Q: What does ML-DFT-r2SCAN give for V8Cr2B6Rh2N (Pmc21)?
A: The magnitude of the spin polarization at the Fermi level is 1 %.

Task: estimate the ML-r²SCAN+rVV10 result for Cu3MnTe4 (P-43m).
Answer: magnitude of the spin polarization at the Fermi level 52 %